Calculated results with some random noise added

Within approximate r2SCAN, Mg interstitial carrying total charge +2 in HfO2 (polar orthorhombic) is found to have an activation energy for migration (along [0 0 1]) of 2.22 eV.